Calculated results with some random noise added

According to approximate HSE06, Si on Al's site next to a vacancy of O in rhombohedral LaAlO3 (R-3c) has a binding energy (positive if they attract) (Si_Al(+1) + v_O(0) → Si_Al–v_O(+1)) of 0.17 eV.
At the approximate HSE06 level, migration of the Ge interstitial in indium sesquioxide (#206) (bixbyite, doubly positive) shows a migration barrier (in all three dimensions) of 0.98 eV.
At the approximate HSE06 level, the Be_{Ga}-V_{As} complex in gallium(III) arsenide shows a transition level below conduction band (+2/0) of 0.82 eV.
According to approximate r2SCAN, migration of the Mn interstitial in titania (#141) (anatase, triply positive, unpaired electrons: 4) has a migration barrier (in all three dimensions) of 0.96 eV.
According to approximate HSE06, the Mg_{Si}-F_{i} complex in alpha-quartz silicon dioxide (remark: Mg_Si–F_i(+2) can rearrange into a lower defect; the host may rearrange around Mg_Si–F_i(+2); Mg_Si–F_i(+1) can rearrange into a lower defect; the host may rearrange around Mg_Si–F_i(+1); Mg_Si–F_i can rearrange into a lower defect) has a transition level above valence band (+2/+1) of 0.6 eV.
According to approximate HSE06, the Cl_{C}-Ti_{Si} complex in 4H-silicon carbide (#186) has a binding energy (positive if they attract) (Fermi level at mid-gap) of 0.88 eV.
At the approximate HSE06 level, B on Ga's site next to Mn on Ga's site in wurtzite GaN (P63mc) shows a transition level above valence band (0/-1) of 1.58 eV.
At the approximate HSE06 level, the N_{O}-Si_{Hf} complex in HZO (#7) (ordered alloy structure) shows a binding energy (positive if they attract) (between neutral defects) of 0.34 eV.
According to approximate r2SCAN, migration of the N interstitial in tungsten disulphide (#194) (bulk 2H, net charge 0, unpaired electrons: 1) has a migration barrier (within the (0 0 1) plane) of 2.77 eV.
At the approximate HSE06 level, the C_{O}-H_{i} complex in monoclinic zirconium oxide (#14) shows a binding energy (positive if they attract) (between neutral defects) of 2.99 eV.
According to approximate HSE06, the Mg_{C}-H_{i} complex in cubic diamond (carbon) has a binding energy (positive if they attract) (between neutral defects) of 3.01 eV.
At the approximate HSE06 level, F on O's site next to Si on Hf's site in monoclinic HfO2 (P21/c) shows a transition level below conduction band (0/-1) of 0.87 eV.
At the approximate HSE06 level, Be on Al's site next to a vacancy of Al in wurtzite AlN (P63mc) (remark: Be_Al–v_Al can rearrange into a lower defect; v_Al can rearrange into a lower defect) shows a binding energy (positive if they attract) (between neutral defects) of 0.89 eV.
At the approximate HSE06 level, migration of the Ag interstitial in boron arsenide (#216) (zinc-blende, singly positive) shows a migration barrier (in all three dimensions) of 1.02 eV.
According to approximate HSE06, the C_{Si}-O_{N} complex in beta-silicon nitride (remark: C_Si–O_N(-7) can rearrange into a lower defect; the host may rearrange around C_Si–O_N(-7); C_Si–O_N(-7) may not be converged; some electrons of C_Si–O_N(-7) may be the host's own; C_Si(-4) can rearrange into a lower defect; some electrons of C_Si(-4) may be the host's own; C_Si(-4) may not be converged; the host may rearrange around O_N(-3); some electrons of O_N(-3) may be the host's own) has a binding energy (positive if they attract) (C_Si(-4) + O_N(-3) → C_Si–O_N(-7)) of 0.13 eV.
According to approximate HSE06, migration of the Cl interstitial in beryllia (#186) (wurtzite, singly negative) has a migration barrier (in all three dimensions) of 1.91 eV.